Estimated by a model fitted to DFT

Task: estimate the ML-predicted r²SCAN+rVV10 result for cubic HfW2 (100) covered by hexagonal LaCu2 (0001).
Answer: work of separation 3.97 J/m²

Task: estimate the ML-predicted r²SCAN+rVV10 result for layered LiNbO2 (0001) covered by fcc Au (111) (remark: this method failed a lab check: work of separation).
Answer: work of separation 1.14 J/m²

Q: What does ML-predicted r²SCAN+rVV10 give for the CuPd (110)–Mo2N (100) interface (remark: this method has passed no lab check, and failed one on pairs that react)?
A: The work of separation is 3.27 J/m².

Task: estimate the ML-predicted r²SCAN+rVV10 result for Ibam V6Si5(110) on Fm-3m NaI(100) (remark: this method failed a lab check: work of separation).
Answer: work of separation 0.37 J/m²

Q: What does ML-predicted r²SCAN+rVV10 give for orthorhombic GdAlO3 (110) covered by hexagonal Cd (0001) (remark: this method failed a lab check: work of separation)?
A: The work of separation is 0.46 J/m².

Task: estimate the ML-predicted r²SCAN+rVV10 result for Pm-3m Ba3SnO(110) on R-3m LiPb(11-20).
Answer: work of separation 0.69 J/m²

Q: What does ML-predicted r²SCAN+rVV10 give for hexagonal WS2 (0001) covered by tetragonal Ta2Ni (110) (remark: this method failed a lab check: work of separation)?
A: The work of separation is 1.62 J/m².

Q: What does ML-predicted r²SCAN+rVV10 give for the Al (001)–Al-terminated Ti3AlC2 (0001) interface (remark: this method has passed no lab check, and failed one on pairs that react)?
A: The work of separation is 2.26 J/m².

Task: estimate the ML-predicted r²SCAN+rVV10 result for cubic Nb3Pt (100) covered by hexagonal Ta4AlC3 (0001).
Answer: work of separation 5.18 J/m²

Q: What does ML-predicted r²SCAN+rVV10 give for orthorhombic FeP2 (001) covered by cubic SrPd2 (111) (remark: this method failed a lab check: work of separation)?
A: The work of separation is 2.44 J/m².

Q: What does ML-predicted r²SCAN+rVV10 give for InSe (0001) [P-6m2] covered by tetragonal FePt (101) (remark: this method failed a lab check: work of separation)?
A: The work of separation is 0.7 J/m².

Task: estimate the ML-predicted r²SCAN+rVV10 result for perovskite LaLuO3 (100) covered by monoclinic ZrTe3 (001) (remark: this method failed a lab check: work of separation).
Answer: work of separation 0.56 J/m²

Q: What does ML-predicted r²SCAN+rVV10 give for the CuZn (110)–diamond-type C (110) interface (remark: this method failed its lab check)?
A: The work of separation is 2.97 J/m².

Task: estimate the ML-predicted r²SCAN+rVV10 result for cubic RbBr (100) covered by cubic Ta3Al2C (100) (remark: this method failed a lab check: work of separation).
Answer: work of separation 0.77 J/m²

Task: estimate the ML-predicted r²SCAN+rVV10 result for P4/mmm CuAu(110) on C2/m TaSb2(001).
Answer: work of separation 2.77 J/m²

Q: What does ML-predicted r²SCAN+rVV10 give for Fm-3m Au(110) on I-42d CuAlTe2(110) (remark: this method failed a lab check: work of separation)?
A: The work of separation is 1.25 J/m².